Compound	Theory	Interfacial energy [J/m2]
ZrCu5/Ga2AsSb(110)	ML-DFT-r2SCAN	0.52